Output of a DFT surrogate for known or invented materials.

At the ML-r2SCAN level, the V4As3/ZnO(000-1) interface shows an interfacial energy per unit area (γ_int) of 0.27 J/m^2.